Estimates from a network trained on simulations for possibly hypothetical materials (not calculations)

crystal	space group	functional	remark	result
Mg4Zn2As2Te3	R-3m	ML-r2SCAN+rVV10	without LO-TO splitting	top optical phonon 288 cm-1
BiAlO3/LaScO3 on LaAlO3(001)	-	an ML model of a dielectric-dependent hybrid+SOC	this method failed a lab check	hole barrier from the first layer into the second 0.71 eV
a-Ge0.2Si0.12Te0.49Se0.19	-	ML-r2SCAN+D3	a learned potential made the glass	formation energy -0.04 eV/atom
Si0.09375Ge0.90625/GaAs0.75P0.25 on Ge(001)	-	ML-HSE06+SOC	this method failed a lab check	hole barrier from the first layer into the second 0.54 eV